Machine-learning estimates, not calculations

We ran ML-estimated DFT-HSE06 on a pair made of the O vacancy and Nb on the Hf site in polar orthorhombic HfO<sub>2</sub> (space group Pca2<sub>1</sub>) (remark: shallow levels aren't counted) and found that its (-2/-3) level relative to the valence band maximum is 5.32 eV.